Approximate values from a learned model for materials that may not exist (not simulated directly)

| Compound | Space group | System | Theory | Remark | Result |
|---|---|---|---|---|---|
| potassium barium technetium oxide KBa2TcO6 | No. 14 | (1 0 -1) surface | ML-r²SCAN | - | IP 4.66 eV |
| Y2Al4Ga2Ir2Rh | No. 44 | - | ML-r²SCAN | - | bare plasma frequency ωpl 4.06 eV |
| a-Ge–Sb–Te (51 at.% Ge, 20 at.% Sb and 29 at.% Te) | - | - | ML-r²SCAN | a learned potential made the glass | zero-frequency dielectric constant 31.5 |
| Zn0.5Mg0.5S/zinc sulfide heterojunction, strained to ZnS0.9375Se0.0625 (001) | - | - | ML-HSE06 + SOC | this method failed a lab check | VBO (Zn0.5Mg0.5S relative to ZnS) -0.43 eV |
| bilayer TiTeSe4 | - | - | ML-r2SCAN+rVV10 | this method failed a lab check | W_sep 0.293 J m-2 |
| titanium aluminum carbide TiAl2C2 | No. 15 | (1 0 -1) surface | ML-RPBE | - | DFT (RPBE) adsorption energy for N* -1.23 eV |
| tantalum vanadium osmium oxide TaV6Os2O18 | No. 113 | - | ML-r²SCAN | - | bulk modulus B0 253 GPa |
| VRe5 intermetallic | No. 216 | - | ML-r²SCAN | - | predicted bandgap 0.00 eV |